{"compound": "calcium aluminum germanide Ca3Al2Ge2", "space_group": "Immm", "system": "Al–Ge antisite pair, charge: 0", "method": "ML-r2SCAN", "formation energy of a close antisite pair [eV]": 0.70}
{"compound": "ordered Nb3Sn0.25Ge0.75", "space_group": "C2/m", "system": "neutral missing Ge atom, at the Ge-rich extreme", "method": "ML-r2SCAN", "formation energy [eV]": 3.68}
{"compound": "Ti3SAu", "space_group": "Cmcm", "method": "ML-r2SCAN", "elastic shear modulus [GPa]": 57}
{"compound": "YW2Al4", "space_group": "I4/mmm", "method": "ML-r2SCAN", "bare plasma frequency ω_pl [eV]": 3.86}
{"compound": "CrSnO4F2 (100)", "space_group": "C2/m", "method": "ML-r2SCAN+rVV10", "surface energy per unit area [J/m2]": 0.25}
{"compound": "HgCd3S4", "space_group": "P-43m", "system": "P on S's site", "method": "an ML model of the study of a defect (r2SCAN+rVV10, against HSE06's band edges, with one trapped carrier's self-interaction removed)", "remark": "further charges may be stable", "E_f(defect) at E_F = (E_V + E_C)/2 for the most favorable chemical potentials [eV]": 1.89}
{"compound": "barium gallium tin antimonide Ba2GaSnSb", "space_group": "P21/m", "method": "ML-r2SCAN+rVV10", "remark": "without LO-TO splitting", "ω_max(Γ) [1/cm]": 220}
{"compound": "Ti4C3N (110)", "space_group": "Cmmm", "method": "ML-r2SCAN", "workfunction [eV]": 4.16}
{"compound": "Be(0001) on ZrO2(110) (polar orthorhombic hafnia structure)", "method": "ML-r2SCAN+rVV10", "remark": "this method failed a lab check", "reversible work per unit area to separate the interface into two free surfaces [J/m2]": 1.51}
{"compound": "amorphous Ge13Sb24Te63", "method": "ML-r2SCAN+D3", "remark": "a learned potential made the glass", "ΔE_form [eV per atom]": 0.02}
{"compound": "ThCoSi", "space_group": "P63/mmc", "system": "(0001) surface", "method": "ML-RPBE", "DFT (RPBE) adsorption energy for N* [eV]": -1.79}
{"compound": "P-3m1 MgI2(0001) on I41/amd TaBO4(100)", "method": "ML-r2SCAN+rVV10", "remark": "this method failed a lab check", "work per unit area to separate the interface into two free surfaces [J/m2]": 0.25}
{"compound": "Lu2O3(110) (Ia-3) deposited on InN(11-20) (P63mc)", "method": "ML-r2SCAN+rVV10", "remark": "this method failed a lab check", "work per unit area to separate the interface into two free surfaces [J/m2]": 1.43}
{"compound": "film of Pb(111) on MoN(10−10) (δ-MoN structure)", "method": "ML-r2SCAN+rVV10", "remark": "this method failed a lab check", "reversible work per unit area to separate the interface into two free surfaces [J/m2]": 0.98}
{"compound": "monolayer PdS2 on Ag(110)", "method": "ML-r2SCAN+rVV10 with HSE06 band edges", "remark": "this method failed a lab check", "electron Schottky barrier [eV]": 0.44}
{"compound": "potassium manganate(VI) (K2MnO4)", "space_group": "Pnma", "system": "neutral missing O atom, at the O-rich extreme", "method": "ML-r2SCAN+rVV10", "formation energy [eV]": 1.66}
{"compound": "amorphous Al46Si44Hf10 oxide", "method": "ML-r2SCAN+rVV10", "remark": "a learned potential made the glass", "density [g/cm^3]": 3.35}
{"compound": "LaMoO4Br", "space_group": "C2/m", "system": "(110) surface, from the bulk band edges", "method": "ML-r2SCAN", "ionization potential (IP) [eV]": 7.67}
{"compound": "Sc3RuC4 contact to diamond(001)", "method": "ML-r2SCAN with HSE06 band edges", "remark": "this method failed a lab check", "electron Schottky barrier [eV]": 4.05}
{"compound": "Zn0.75Mg0.25Se/GaAs on GaAs(001)", "method": "ML-HSE06 with spin–orbit coupling", "remark": "this method failed a lab check", "band offset CBM(GaAs) − CBM(Zn0.75Mg0.25Se) [eV]": -0.13}
{"compound": "amorphous Ni76K24 oxide", "method": "ML-r2SCAN+rVV10", "remark": "a learned potential made the glass", "Young's modulus of elasticity [GPa]": 56}
{"compound": "Be5BO5N", "space_group": "P3m1", "system": "neutral missing N atom, at the N-rich extreme", "method": "ML-r2SCAN", "formation energy [eV]": 7.29}
{"compound": "CsLuPbI3F3", "space_group": "Pm", "method": "ML-r2SCAN+rVV10", "effective mass of holes [m₀]": 1.17}
{"compound": "cesium palladium titanium oxide Cs2Pd3TiO6", "space_group": "Fmmm", "method": "ML-HSE06", "predicted energy gap [eV]": 2.97}
{"compound": "F-43m CdTe(111)B on P-4m2 CdZnTe2(100) [zincblende (110)]", "method": "ML-r2SCAN+rVV10 with HSE06 band edges", "band offset VBM(CdTe) − VBM(CdZnTe2) [eV]": -0.18}
{"compound": "Cd(0001)/single-layer arsenene junction", "method": "ML-r2SCAN+rVV10 with HSE06 band edges", "remark": "this method failed a lab check", "electron Schottky barrier [eV]": 0.49}
{"compound": "Cu2ZnSiTe4", "space_group": "I-42m", "system": "Li on Zn's site, in the growth that favours it most", "method": "ML-r2SCAN+rVV10 with HSE06 band edges", "remark": "further charges may be stable", "defect formation energy E^f for a mid-gap Fermi level [eV]": -0.09}
{"compound": "film of Cd(0001) on HfGeO4(001) (scheelite structure)", "method": "ML-r2SCAN+rVV10", "remark": "this method failed a lab check", "reversible work per unit area to separate the interface into two free surfaces [J/m2]": 0.45}
{"compound": "C20H18V", "space_group": "P21/c", "method": "ML-r2SCAN+rVV10", "m_e* [m₀]": 8.4}
{"compound": "SrCaSO", "space_group": "Cmm2", "system": "Sr self-interstitial, at the chemical potential limit most favorable to the defect", "method": "ML-r2SCAN with HSE06 band edges", "remark": "further charges may be stable", "defect formation energy E^f for a mid-gap Fermi level [eV]": 2.10}
{"compound": "Si0.59375Ge0.40625/Ge heterojunction on Si0.75Ge0.25(001)", "method": "ML-HSE06 with spin–orbit coupling", "remark": "this method failed a lab check", "band offset CBM(Ge) − CBM(Si0.59375Ge0.40625) [eV]": 0.25}
{"compound": "Ca8Si7GeTe8O48", "space_group": "Pnn2", "method": "ML-r2SCAN", "B_0 [GPa]": 123}